This thesis concerns Cd₀.₅₂Fe₀.₄₈Se, which has an ML-estimated bulk modulus of 41 GPa.